## boron in aluminum at 850 K
ML-r2SCAN meta-GGA results
free energy of solute segregation to grain boundaries: -0.8 eV